# Output of a DFT surrogate for materials that may not exist

MgFe2Sc3Fr(0 0 1) (I4/mmm, tetragonal)
functional: ML-DFT (r2SCAN)
surface energy γ: 0.09 J m-2